Values estimated by a neural network for possibly hypothetical materials (not simulated directly):

- Mn2Ga5 contact on 6H-SiC(0001): ML-r²SCAN interfacial energy 2.2 J/m²
- ScZn contact on CdS(0001): ML-r²SCAN interfacial energy -1.7 J/m²
- Ni4B3 contact on Ge(110): ML-r²SCAN interfacial energy 1.0 J/m²
- ScIn3 contact on diamond(001): ML-r²SCAN interfacial energy 3.8 J/m²
- VN contact on AlN(0001): ML-r²SCAN interfacial energy 1.4 J/m²
- ZrBi on AlGaAs2(110): ML-r²SCAN interfacial energy 0.3 J/m²
- ZrNi on SiGe(110): ML-r²SCAN interfacial energy -0.2 J/m²
- PdCoO2 on diamond(111): ML-r²SCAN interfacial energy 2.1 J/m²
- WRh3 contact on β-Ga2O3(-201): ML-r²SCAN interfacial energy 2.2 J/m²
- Pt7Cu contact on AlN(0001): ML-r²SCAN interfacial energy 1.5 J/m²
- ZrOs contact on GaAs(110): ML-r²SCAN interfacial energy 0.6 J/m²
- YTe contact on ZnS(001): ML-r²SCAN interfacial energy -1.0 J/m²